## RuPt₃Ga₄ (P4/mmm, no. 123)
ML-r2SCAN meta-GGA results
ε″ (interband, 1.5 eV): 17